Within ML-r2SCAN, the (101) face of Ti$_{4}$C$_{3}$N (C2/m) is found to have a workfunction of 3.8 eV.
The (105) surface of TiPd2 (I4/mmm) was studied in ML-r2SCAN, where its workfunction equals 4.2 eV.